# Machine-learning estimates for known or invented materials (not calculations)

Hf2TiIr3Bi2Sb (I-4m2) was studied in ML-DFT (r2SCAN), where its distance to the next valence band equals 0.01 eV.
Ca5YTiNO7 (#146) was studied in ML-DFT (r2SCAN), where its distance to the next valence band equals 0.00 eV.
InPoBi2S4Br3F (#2) was studied in ML-r²SCAN+rVV10, where its distance to the next valence band equals 0.28 eV.
Within ML-r²SCAN+rVV10, Na5I2H3 (C2/m) is found to have a distance to the next valence band of 0.04 eV.
Within ML-r²SCAN+rVV10, SnN3Ge (Cc) is found to have a distance to the next valence band of 0.17 eV.
C12H16Cl4N2O6Pd (P-1) was studied in ML-r²SCAN+rVV10, where its distance to the next valence band equals 0.05 eV.
Within ML-r²SCAN+rVV10, C14H8I2 (#15) is found to have a distance to the next valence band of 0.00 eV.
Within ML-DFT (r2SCAN), Y3SiN3Se2 (#148) is found to have a distance to the next valence band of 0.01 eV.